Machine-learning estimates, not calculations

compound & theory & work per unit area to separate the interface into two free surfaces [J/m²] \\
\hline
BaPd(111)/WC(11-20) & surrogate r2SCAN+rVV10 & 2.56 \\